Within ML-r2SCAN, In7Cu7Si30BP29 (P-1, No. 2) is found to have a formation energy of -0.16 eV/atom.
Al2PtZn (Pmc21, No. 26) was studied in ML-r2SCAN, where its predicted band gap equals 0.00 eV.
Ac3Si2As4 (C2/c, No. 15) was studied in ML-r2SCAN, where its bulk modulus equals 62 GPa.
Within ML-r2SCAN, a-Al2O3 with an IrTc metal gate, with 4.5 O/nm² at the interface (remark: a learned potential made the glass; this method failed a lab check) is found to have an effective work function of 5.33 eV.
Within ML-r2SCAN+rVV10, Ba2BeSbP (Cmc21, No. 36) is found to have a predicted band gap of 0.46 eV.
A dilute Sb solute in Sn (I41/amd) was studied in ML-r2SCAN, where its heat of solution from its element equals 0.15 eV.
Hf7SiAs8 (P21212, No. 18) was studied in ML-HSE06, where its predicted band gap equals 0.00 eV.
Interstitial H in AlNbO4 (C2/m) was studied in ML-r2SCAN with HSE06 band edges (remark: further charges may be stable), where its transition level above valence band (+1/0) equals 4.07 eV.
The point defect Ga(Cd) in ordered Cd0.5Zn0.5Te (Cm, No. 8) (Δμ at the growth limit of lowest defect ΔH_f) was studied in ML-r2SCAN+rVV10 with HSE06 band edges (remark: further charges may be stable), where its formation energy with Fermi level in mid gap equals 0.30 eV.
Ca3Mg2V3ClO12 (P63/m, No. 176) was studied in ML-HSE06, where its electronic permittivity equals 3.26.
Y6UO12 (R-3, No. 148) was studied in ML-HSE06, where its electronic permittivity equals 3.87.
Within ML-r2SCAN+rVV10 with HSE06 band edges, orthorhombic antiperovskite Sr3SiO (100) on top of cubic CdTe (100) is found to have a valence offset (film less substrate) of 1.30 eV.